Surrogate-model predictions

{"formula": "Ti(10-10)/ThSe2(101)", "xc": "estimated r2SCAN+rVV10", "remark": "this method failed a lab check: work of separation", "work of separation per unit area [J m⁻²]": 2.24}
{"formula": "Ac(111)/LaYO3(110)", "xc": "estimated r2SCAN+rVV10", "remark": "this method failed a lab check: work of separation", "work of separation per unit area [J m⁻²]": 1.25}
{"formula": "GaAs(110)/HgF2(110)", "xc": "estimated r2SCAN+rVV10", "work of separation per unit area [J m⁻²]": 1.95}
{"formula": "NbAs(001)/NiSi(001)", "xc": "estimated r2SCAN+rVV10", "work of separation per unit area [J m⁻²]": 4.27}
{"formula": "TaNi3(100)/Bi2Te2Se(0001)", "xc": "estimated r2SCAN+rVV10", "remark": "this method failed a lab check: work of separation", "work of separation per unit area [J m⁻²]": 1.39}
{"formula": "Ni2Si(001)/Bi2Te2S(0001)", "xc": "estimated r2SCAN+rVV10", "remark": "this method failed a lab check: work of separation", "work of separation per unit area [J m⁻²]": 0.98}
{"formula": "Tb(10-11)/Co2FeAl(111)", "xc": "estimated r2SCAN+rVV10", "work of separation per unit area [J m⁻²]": 3.97}
{"formula": "Be(0001) on ZrN(110) (rock salt structure)", "xc": "estimated r2SCAN+rVV10", "remark": "this method has passed no lab check, and failed one on pairs that react", "interface separation energy [J m⁻²]": 2.73}
{"formula": "V3Ge(111)/SrZnO2(001)", "xc": "estimated r2SCAN+rVV10", "remark": "this method failed a lab check: work of separation", "work of separation per unit area [J m⁻²]": 2.53}
{"formula": "MgB2(0001)/ZrTe3(001)", "xc": "estimated r2SCAN+rVV10", "work of separation per unit area [J m⁻²]": 0.81}
{"formula": "Pm-3m PbTiO3(110) on Fd-3m Co3O4(110)", "xc": "estimated r2SCAN+rVV10", "work of separation per unit area [J m⁻²]": 2.5}
{"formula": "Pa-3 ZnSe2(100) on Fm-3m PbTe(100)", "xc": "estimated r2SCAN+rVV10", "work of separation per unit area [J m⁻²]": 0.6}
{"formula": "cubic CdSe(111)A/MgI2(0001)", "xc": "estimated r2SCAN+rVV10", "work of separation per unit area [J m⁻²]": 0.23}
{"formula": "Pd4Se(110)/fcc Co(100)", "xc": "estimated r2SCAN+rVV10", "work of separation per unit area [J m⁻²]": 3.48}
{"formula": "ZrC(110) (rock salt structure) with a CuZn(110) overlayer", "xc": "estimated r2SCAN+rVV10", "remark": "this method has passed no lab check, and failed one on pairs that react", "interface separation energy [J m⁻²]": 3.25}
{"formula": "V2AlC(0001)/Zr(0001)", "xc": "estimated r2SCAN+rVV10", "work of separation per unit area [J m⁻²]": 4.45}
{"formula": "BaZnF4(010)/Sc2Te3(001)", "xc": "estimated r2SCAN+rVV10", "work of separation per unit area [J m⁻²]": 0.72}
{"formula": "SiC(110) (F-43m)/BaF2(110)", "xc": "estimated r2SCAN+rVV10", "work of separation per unit area [J m⁻²]": 1.39}
{"formula": "ScS(100)/MgO(100)", "xc": "estimated r2SCAN+rVV10", "remark": "this method failed a lab check: work of separation", "work of separation per unit area [J m⁻²]": 0.4}
{"formula": "HfO2(110) (polar orthorhombic hafnia structure) with a Mg(0001) overlayer", "xc": "estimated r2SCAN+rVV10", "remark": "this method failed a lab check: a work of adhesion's change between two substrates", "interface separation energy [J m⁻²]": 1.18}
{"formula": "HfMo2(111)/Ni5Ge3(100)", "xc": "estimated r2SCAN+rVV10", "work of separation per unit area [J m⁻²]": 4.71}
{"formula": "WC(10-11)/HoTe(100)", "xc": "estimated r2SCAN+rVV10", "work of separation per unit area [J m⁻²]": 2.17}
{"formula": "SrNbO3(010)/BaNb4O6(100)", "xc": "estimated r2SCAN+rVV10", "work of separation per unit area [J m⁻²]": 3.98}
{"formula": "P-3m1 CaZn2P2(0001) on P-3m1 CaI2(0001)", "xc": "estimated r2SCAN+rVV10", "work of separation per unit area [J m⁻²]": 0.22}